CaAgSeBr in P4/nmm, (102) surface, from the bulk band edges | ML-r²SCAN | VBM depth below vacuum: 5.06 eV
TlAlO3 in P63/mmc, (10-11) surface, from the bulk band edges | ML-r²SCAN | VBM depth below vacuum: 5.82 eV
FeNa2GeS4(102) in I-42m, from the bulk band edges | ML-HSE | VBM depth below vacuum: 5.75 eV
GaKSb2(201) in P42/mnm, from the bulk band edges | ML-HSE | VBM depth below vacuum: 4.04 eV
Ba3BPS7 in Pnma, (001) surface, from the bulk band edges | ML-r2SCAN+rVV10 | VBM depth below vacuum: 5.72 eV
KH2PO2(110) in C2/c, from the bulk band edges | ML-r²SCAN | VBM depth below vacuum: 6.36 eV
Rb2Li2PuO4 in C2/m, (11-1) surface, from the bulk band edges | ML-r2SCAN+U | VBM depth below vacuum: 2.66 eV
WBa2O5(001) in Pnma, from the bulk band edges | ML-HSE | VBM depth below vacuum: 4.67 eV
Cs2ZnH4 in Pnma, (210) surface, from the bulk band edges | ML-HSE | VBM depth below vacuum: 5.30 eV
Ba2VF8 in C2/m, (11-1) surface, from the bulk band edges | ML-HSE | VBM depth below vacuum: 8.00 eV
HfSrSi3O9(11-20) in P-6c2, from the bulk band edges | ML-HSE | VBM depth below vacuum: 9.01 eV
Mg3S2Se(010) in Cc, from the bulk band edges | ML-HSE | VBM depth below vacuum: 7.02 eV
TaCu3Se2S2(110) in F-43m, from the bulk band edges | ML-r2SCAN+rVV10 | VBM depth below vacuum: 4.81 eV
Pd3(AsS4)2 in P-1, (011) surface, from the bulk band edges | ML-HSE | VBM depth below vacuum: 6.51 eV
ScS2(31-2) in C2/m, from the bulk band edges | ML-HSE | VBM depth below vacuum: 6.11 eV
Nb2Al2GePt3S12(01-11) in P3, from the bulk band edges | ML-r²SCAN | VBM depth below vacuum: 5.67 eV
Pt2CdK2O6(40-1) in C2/m, from the bulk band edges | ML-HSE | VBM depth below vacuum: 5.31 eV
Sr4Zr4O11 in Pnnm, (001) surface, from the bulk band edges | ML-r²SCAN | VBM depth below vacuum: 2.78 eV
C6H5ClIN in C2, (100) surface, from the bulk band edges | ML-r2SCAN+rVV10 | VBM depth below vacuum: 5.58 eV
InLaTeSe6(10-12) in P-31c, from the bulk band edges | ML-r²SCAN | VBM depth below vacuum: 5.71 eV
NiLa4NaO8(131) in Cmmm, from the bulk band edges | ML-r²SCAN | VBM depth below vacuum: 5.25 eV
GaCd9Al3Te11(101) in Pmm2, from the bulk band edges | ML-r2SCAN+rVV10 | VBM depth below vacuum: 4.94 eV
VSe(21-30) in P63/mmc, from the bulk band edges | ML-r²SCAN | VBM depth below vacuum: 4.83 eV
Bi8PbSi7O28(010) in Cm, from the bulk band edges | ML-HSE | VBM depth below vacuum: 7.24 eV